Pt<sub>3</sub>Sn(111) deposited on Nb<sub>2</sub>C(01−11) / ML-r2SCAN+rVV10 (remark: this method failed a lab check) / interfacial cleavage energy 3.76 J/m^2